MnSbTeO has a room-temperature ML-estimated room-temperature thermal conductivity of 2.3 W/m·K.
Na2CuS has a room-temperature ML-estimated room-temperature thermal conductivity of 7.3 W/m·K.
Cd0.7Hg0.3Te has a room-temperature ML-estimated room-temperature thermal conductivity of 1.6 W/m·K.
CeOBiSe2 has a room-temperature ML-estimated room-temperature thermal conductivity of 0.54 W/m·K.